# ML estimates

Within ML-r²SCAN with HSE06 band edges, an O vacancy (VO) in NaH3SnO4 (I4_1/a) (defect formation energy minimized over growth conditions) (remark: further charges may be stable) is found to have a defect formation energy at mid-gap of 0.93 eV.
Within ML-r²SCAN with HSE06 band edges, an I substitutional on O (I_O) in TlVO(SO4)2 (P2_12_12_1) (defect formation energy minimized over growth conditions) (remark: further charges may be stable) is found to have a defect formation energy at mid-gap of 1.48 eV.